Within ML-r2SCAN+rVV10, NbSe₂/1L-ZrS₃ is found to have an unrelaxed work of adhesion of 0.27 J/m^2.
Within ML-r2SCAN+rVV10, Bi(0001)/1L-BiOCl is found to have an unrelaxed work of adhesion of 0.26 J/m^2.